Machine-learning estimates, not calculations

## Im-3m V(100) on top of P4<sub>2</sub>/mnm RuO<sub>2</sub>(100)
ML-estimated r²SCAN+rVV10 results
work of separation: 6.41 J/m²

## P6<sub>3</sub>/mmc Be(0001) on top of I4/mcm SrS<sub>2</sub>(001)
ML-estimated r²SCAN+rVV10 results
remark: this method failed a lab check: work of separation
work of separation: 1.98 J/m²

## Mg(0001)/TaN(110) (rock salt structure) interface
ML-estimated r²SCAN+rVV10 results
remark: this method has passed no lab check, and failed one on pairs that react
work of separation: 2.49 J/m²

## P4/nmm BiOCl(001) on top of I4/mmm Ba<sub>3</sub>In<sub>2</sub>O<sub>6</sub>(001)
ML-estimated r²SCAN+rVV10 results
work of separation: 0.3 J/m²

## P63/mmc Ru(10-10) on I4/mmm NbGa3(101)
ML-estimated r²SCAN+rVV10 results
work of separation: 4.3 J/m²

## P4/mmm Sr<sub>2</sub>Nb<sub>5</sub>O<sub>9</sub>(001) on top of Fm-3m LiF(100)
ML-estimated r²SCAN+rVV10 results
remark: this method failed a lab check: work of separation
work of separation: 0.99 J/m²

## I4/mcm Co2B(211) on R-3m Bi(0001)
ML-estimated r²SCAN+rVV10 results
work of separation: 1.5 J/m²

## Pm-3m SrTl(100) on Pmmn Cu3Al(021)
ML-estimated r²SCAN+rVV10 results
work of separation: 2.05 J/m²